compound; theory; remark; p-type barrier height [eV]
MoSi2 (110) [I4/mmm]/As2O3 (100) [Pnma] interface, lattice match 2; ML-r²SCAN+rVV10 with HSE06 band edges; this method failed a lab check; 2.69
Zr (0001) [P6_3/mmc]/TiO2 (100) [P4_2/mnm] interface; ML-r²SCAN+rVV10 with HSE06 band edges; this method failed a lab check; 2.99
Ta5B6 (111) [Cmmm]/HfZrO4 (001) [P-1] [baddeleyite (001)] interface, lattice match 2; ML-r²SCAN+rVV10 with HSE06 band edges; this method failed a lab check; 3.97
Ag (111) [Fm-3m]/Bi2O2Se (101) [I4/mmm] interface; ML-r²SCAN+rVV10 with HSE06 band edges; this method failed a lab check; 1.27
TiSi2 (010) [Fddd]/PbTi3O7 (001) [P2_1/m] interface; ML-r²SCAN+rVV10 with HSE06 band edges; this method failed a lab check; 2.65
HoAs (100) [Fm-3m]/In2O3 (110) [Ia-3] interface; ML-r²SCAN+rVV10 with HSE06 band edges; "this method failed a lab check; 4f levels left out"; 2.95
LuPd (110) [Pm-3m]/La2SiO5 (010) [P2_1/c] interface; ML-r²SCAN+rVV10 with HSE06 band edges; this method failed a lab check; 4.69
Mo (110) [Im-3m]/Cu2ZnGeSe4 (101) [I-42m] interface; ML-r²SCAN+rVV10 with HSE06 band edges; this method failed a lab check; 0.60
Pm-3m TbZn(111) on P63mc GaN(10-10); ML-r²SCAN+rVV10 with HSE06 band edges; "this method failed a lab check; 4f levels left out"; 2.27
Ho (10-11) [P6_3/mmc]/Li3Sb (100) [Fm-3m] interface; ML-r²SCAN+rVV10 with HSE06 band edges; "this method failed a lab check; 4f levels left out"; 0.75
Er (10-10) [P6_3/mmc]/HfO2 (110) [Fm-3m] interface; ML-r²SCAN+rVV10 with HSE06 band edges; "this method failed a lab check; 4f levels left out"; 4.55
Ti2AlC (0001) [P6_3/mmc]/RbIO3 (11-20) [R3m] interface; ML-r²SCAN+rVV10 with HSE06 band edges; this method failed a lab check; 2.09